# Approximate values from a learned model for materials that may not exist

ML-r²SCAN run on Zn3MnS4 (P-43m) finished: distance to the next conduction band of its spin = 0.22 eV
ML-r²SCAN+U run on ordered Mg3Zn0.75Cd0.25NiO5 (P-1) finished: distance to the next conduction band of its spin = 0.35 eV
ML-r²SCAN+U run on BaCaCoF6 (C2) finished: distance to the next conduction band of its spin = 0.89 eV
ML-r²SCAN+rVV10 run on K3Ce3ThS8 (R-3m) finished: distance to the next conduction band of its spin = 0.02 eV